Approximate values from a learned model for materials that may not exist.

With ML-r²SCAN, we obtain for KLaB₂W₂O₁₁ in C2/m, no. 12 a cv at 298 K of 0.39 J/g·K.
With ML-r²SCAN+U, we obtain for La₂VO₉As₂ in C2/c, no. 15 a cv at 298 K of 0.42 J/g·K.
Calculations on Sc₃TiAg₃O₈ in C2/m, no. 12 with ML-r²SCAN yield a cv at 298 K of 0.47 J/g·K.
Calculations on AlMgCuS₃ in Cm, no. 8 with ML-r²SCAN yield a cv at 298 K of 0.62 J/g·K.
Calculations on potassium azidotetrazolate in P2₁/c, no. 14 with ML-r²SCAN yield a cv at 298 K of 0.89 J/g·K.
With ML-r²SCAN, we obtain for Eu₂Ba₂O₅ in P2₁/m, no. 11 a cv at 298 K of 0.30 J/g·K.
With ML-r²SCAN+rVV10, we obtain for CsCuSiGe4Te9 in P21 a cv at 298 K of 0.23 J/g·K.
With ML-r²SCAN, we obtain for Sn₂Cu₄V₃ in P6̄2m, no. 189 a cv at 298 K of 0.33 J/g·K.
Calculations on PbZn₂CaO₄ in P1, no. 1 with ML-r²SCAN yield a cv at 298 K of 0.37 J/g·K.
Calculations on Mn₂NbCo₄Si₃Ir₄ in P4/nmm, no. 129 with ML-r²SCAN yield a cv at 298 K of 0.24 J/g·K.
Calculations on TaNiGa in F-43m with ML-r²SCAN yield a cv at 298 K of 0.22 J/g·K.
With ML-r²SCAN, we obtain for PdAg₂BaF₈ in P2/m, no. 10 a cv at 298 K of 0.43 J/g·K.
Calculations on scheelite-type lutetium lithium fluoride with ML-r²SCAN yield a cv at 298 K of 0.49 J/g·K.
With ML-r²SCAN, we obtain for Cu₂Er₃LiS₆ in P2₁2₁2₁, no. 19 a cv at 298 K of 0.34 J/g·K.
With ML-r²SCAN+rVV10, we obtain for anhydrous magnesium chloride in Ibam, no. 72 a cv at 298 K of 0.71 J/g·K.
Calculations on Er₅La₃O₁₂ in I2₁2₁2₁, no. 24 with ML-r²SCAN yield a cv at 298 K of 0.29 J/g·K.
With ML-r²SCAN, we obtain for Lu₂ON in P4/mmm, no. 123 a cv at 298 K of 0.22 J/g·K.
With ML-r²SCAN+rVV10, we obtain for Mg₅Se₄S in Immm, no. 71 a cv at 298 K of 0.49 J/g·K.
Calculations on ZrCa₂GeO₆ in P2₁/c, no. 14 with ML-r²SCAN yield a cv at 298 K of 0.57 J/g·K.
Calculations on MgMn3InMoF14 in P31m with ML-r²SCAN+U yield a cv at 298 K of 0.63 J/g·K.
Calculations on Al3InCu7Te4Se in P2/m with ML-r²SCAN yield a cv at 298 K of 0.31 J/g·K.
With ML-r²SCAN, we obtain for beryllium dihydride in Ibam, no. 72 a cv at 298 K of 1.5 J/g·K.
With ML-r²SCAN, we obtain for CsRb₂O₃H₃ in P2₁/m, no. 11 a cv at 298 K of 0.47 J/g·K.
With ML-r²SCAN, we obtain for Sn₂Sr₂As₂OF₂ in I4/mmm, no. 139 a cv at 298 K of 0.34 J/g·K.
Calculations on scandium thiophosphate in I4̄, no. 82 with ML-r²SCAN yield a cv at 298 K of 0.62 J/g·K.
Calculations on Mo₂LaKO₈ in C2/m, no. 12 with ML-r²SCAN yield a cv at 298 K of 0.46 J/g·K.
Calculations on AuPd₄Sn₂Er₂Sr in Fm3̄m, no. 225 with ML-r²SCAN yield a cv at 298 K of 0.19 J/g·K.
With ML-r²SCAN+rVV10, we obtain for Nd₄N₂Te₃ in Pnma, no. 62 a cv at 298 K of 0.21 J/g·K.
Calculations on KAgC₂N₂ in C2/c, no. 15 with ML-r²SCAN yield a cv at 298 K of 0.60 J/g·K.
Calculations on Mn2Sn2TeAsPt2O16 in Cmmm with ML-r²SCAN+U yield a cv at 298 K of 0.37 J/g·K.
With ML-r²SCAN, we obtain for Ir₂EuN₂ in P3₂21, no. 154 a cv at 298 K of 0.18 J/g·K.
Calculations on Ta₂CoS₆ in P1̄, no. 2 with ML-r²SCAN+rVV10 yield a cv at 298 K of 0.32 J/g·K.